an ML model of a learned potential predicts that melt-quenched amorphous Ge₁₅Si₂₂As₆₃ has a density of 4.24 g/cm³.

an ML model of a learned potential gives amorphous Se43As25S32 a density of 3.54 g/cm³.

an ML model of a learned potential gives melt-quenched amorphous Si₀.₄₂Y₀.₃Al₀.₂₈O₁.₄₂N₀.₁₉₄ a density of 3.49 g/cm³.

an ML model of a learned potential predicts that melt-quenched amorphous Si₀.₅₅Sc₀.₂₂Al₀.₁₈Y₀.₀₅O₁.₆₂N₀.₁₀₃ has a density of 2.83 g/cm³.

an ML model of a learned potential predicts that melt-quenched amorphous (SiO₂)₀.₇₁₁(MgO)₀.₂₇₄(Ta₂O₅)₀.₀₁₅ has a density of 2.56 g/cm³.

an ML model of a learned potential gives a-Y17.5Si13.8Al6O62.8 a density of 3.87 g/cm³.

an ML model of a learned potential predicts that melt-quenched amorphous Sb₁₉Te₈₁ has a density of 6.07 g/cm³.

an ML model of a learned potential gives melt-quenched amorphous (SiO₂)₀.₇₂₆(Y₂O₃)₀.₁₇₂(Al₂O₃)₀.₁₀₂ a density of 3.13 g/cm³.

an ML model of a learned potential gives melt-quenched amorphous Ge₂₁Si₇Te₄₉S₂₃ a density of 4.34 g/cm³.

an ML model of a learned potential predicts that melt-quenched amorphous Ge₅As₂₅Se₇S₆₃ has a density of 2.82 g/cm³.

an ML model of a learned potential predicts that melt-quenched amorphous Si₃₁Sb₁₄Se₅₅ has a density of 3.60 g/cm³.

an ML model of a learned potential gives melt-quenched amorphous Ge₁₆Sb₃₀S₅₄ a density of 3.85 g/cm³.